Surrogate-model predictions for possibly hypothetical materials:

Within ML-GGA-PBEsol, Ca₅TbSi₄WC₂(01-13) surface (No. 156) is found to have an electron work function of 3.05 eV.

Within ML-r2SCAN+rVV10, Cs9K6Pu10Tl5Te12Se18 (P42/mmc) is found to have an estimated VBM–CBM gap of 0.04 eV.

PbNi37O38 (R-3) was studied in ML-r2SCAN+U, where its average electron effective mass equals 1.73 m₀.

a film of P4₂/mnm SnO₂ (100) on Cmc2₁ Ge₂ON₂ (110) was studied in ML-r2SCAN+rVV10 with HSE06 band edges, where its valence band discontinuity ΔEv (positive if higher in SnO₂) equals -0.81 eV.

amorphous As65La23Y12 oxide was studied in ML-r²SCAN (remark: a learned potential made the glass), where its formation energy E_f equals -2.50 eV atom⁻¹.

Within ML-r2SCAN+rVV10 with HSE06 band edges, R32 Ni₃Se₂ (10-11) on top of I-42d AgGaS₂ (101) (remark: this method failed a lab check) is found to have a Schottky barrier height for electrons of 1.06 eV.

Hf as a dilute alloying solute in scandium (No. 194) was studied in ML-r²SCAN, where its impurity solution energy relative to its pure element equals 0.35 eV.

ZnCdS₂ (No. 140) was studied in ML-r²SCAN, where its electronic contribution to the dielectric constant from r2SCAN equals 5.68.

Ba on Ga's site in AgBa2GaO4 (I-42m) was studied in ML-DD-RSH-CAM (remark: further charges may be stable), where its ε(1−/0) − Ev equals 1.79 eV.

Within ML-r²SCAN, a neutral N vacancy in ZnTl3ON3 (P1) (N-rich) is found to have a formation enthalpy of -0.20 eV.

Within ML-r²SCAN, CrSi2O7 (C2) is found to have a κL (avg., isotopically pure, 300 K, r2SCAN-BTE) of 2.60 W/m·K.

K₃La(AsO₄)₂(101) surface (No. 4) (from the bulk band edges) was studied in ML-HSE, where its ionization energy equals 6.61 eV.